## Ba<sub>2</sub>SrScFeN<sub>4</sub> [Imm2]
ML-r2SCAN results
static dielectric constant ε<sub>0</sub>: 20.7